Q: What does ML-r2SCAN+rVV10 give for As1 Np6 Se2 Te3 in C2/m?
A: The plasma energy is 1.72 eV.

Q: What does ML-DFT (r2SCAN) give for In5 Mg1 Sn1 Ti1 Zr2 in Immm?
A: The plasma energy is 3.46 eV.

Task: estimate the ML-DFT (r2SCAN) result for Fe2 Ni1 Rh2 Ta10 V1 in I-42m.
Answer: plasma energy 2.37 eV

Q: What does ML-DFT (r2SCAN) give for Ca5 Ge10 Y4 in Amm2?
A: The plasma energy is 2.60 eV.

Q: What does ML-DFT (r2SCAN) give for Ba1 Ca1 La2 in R3m?
A: The plasma energy is 1.43 eV.

Q: What does ML-DFT (r2SCAN) give for Al4 Ni1 Sc2 Zn1 in Amm2?
A: The plasma energy is 3.47 eV.

Task: estimate the ML-DFT (r2SCAN) result for MgFeGa in P4/nmm.
Answer: plasma energy 5.03 eV

Q: What does ML-r2SCAN, from the Fermi surface give for KTcS in P63/m?
A: The average plasma frequency is 1.77 eV.

Q: What does ML-DFT (r2SCAN) give for FePdPt3Au in Pmn21?
A: The plasma energy is 5.02 eV.

Q: What does ML-DFT (r2SCAN) give for Bi6 In3 Pt5 Ta10 in P2?
A: The plasma energy is 2.06 eV.

Task: estimate the ML-DFT (r2SCAN) result for Ni4Sn2Ge3Sb8 in Pnma.
Answer: plasma energy 2.76 eV

Task: estimate the ML-DFT (r2SCAN) result for Ni2 Pt1 Zn3 Zr3 in P-62m.
Answer: plasma energy 3.53 eV

Q: What does ML-DFT (r2SCAN) give for Sr3Zn8Ga3 in C2/m?
A: The plasma energy is 3.94 eV.

Task: estimate the ML-DFT (r2SCAN) result for Sc3 Sr3 Ta4 Zr8 in Cm.
Answer: plasma energy 1.98 eV

Task: estimate the ML-DFT (r2SCAN) result for HfRhAl in Pnma.
Answer: plasma energy 3.38 eV

Task: estimate the ML-DFT (r2SCAN) result for Ag4 La1 Ta2 in I4/mmm.
Answer: plasma energy 3.95 eV